Neither calculated nor measured, every value below is a machine-learned model's estimate of what the named method would find. Some random noise has been added.

According to surrogate r2SCAN+rVV10, the relaxed separation energy per unit area for an overlayer of Ni(001) on LiTaO3(11-20) (lithium niobate structure) with 13.5 F atoms per square nanometre at the buried interface (remark: this method failed a lab check: a work of adhesion's change between two substrates) equals 1.0 J/m2.
Surrogate r2SCAN+rVV10 | a layer of Ca(111) on a substrate of C-ended WC(0001) (tungsten carbide structure) with S at 9.5 atoms per nm² sandwiched between them (remark: this method has passed no lab check, and failed one on pairs that react) | interfacial work of separation (both surfaces relaxed, impurity retained by the one that binds it more strongly) | about 0.47 J/m2
If you need the work of separation after relaxation for Cu(111) deposited over 5.3e14 C atoms per square centimetre on B-ended aluminium diboride-type NbB2(0001) (remark: not checked against measurements), surrogate r2SCAN gives about 2.4 J/m2.
Property: work of separation; system: Nb(110) bonded to PtCoO2(01-12) (delafossite structure) with Si at a dose of 1.1e15 cm^-2 in between (remark: not checked against measurements); surrogate r2SCAN value: about 2.2 J/m2.
We consider In(101) on Ti5Si3(10-10) (Mn5Si3 structure) with 2.6e14 atoms/cm² of Mn between them (remark: this method has passed no lab check, and failed one on pairs that react), for which the surrogate r2SCAN+rVV10 relaxed separation energy per unit area is 2.1 J/m2.
Applied to an overlayer of NiAl(110) on WSi-ended W5Si3-type W5Si3(110) with an amount of S equivalent to 0.62 ML at the buried interface (remark: this method has passed no lab check, and failed one on pairs that react), surrogate r2SCAN+rVV10 gives the relaxed work of separation (impurity left on the energetically preferred surface) as 1.79 J/m².
Next is a film of NiAl(110) on rock salt-type VC(001) with 3/4 ML of Cl at the interface (remark: this method has passed no lab check, and failed one on pairs that react), where surrogate r2SCAN+rVV10 puts the relaxed separation energy per unit area at 0.4 J/m².
We report the surrogate r2SCAN+rVV10 relaxed interfacial work of separation for Nb(110) deposited over Cl impurities at 5.5e14 cm⁻² on Ti2N(111) (anti-rutile structure) (remark: this method has passed no lab check, and failed one on pairs that react) as 0.49 J/m2.
For the film-substrate work of separation (including relaxation, with the impurity remaining on the surface where it is more stable) for VB(111) (CrB structure) covered first with 6.7 atoms of Cr per square nanometre and then with TiN(001) (remark: this method has passed no lab check, and failed one on pairs that react), the surrogate r2SCAN+rVV10 value is about 2.68 J/m2.
In the surrogate r2SCAN+rVV10 description of Ni(111) deposited over H impurities at 1.1e15 cm⁻² on LiTaO3(11-20) (lithium niobate structure) (remark: this method failed a lab check: a work of adhesion's change between two substrates), the relaxed separation work (lower of the values for leaving the impurity on the film or on the substrate) is 0.86 J/m².
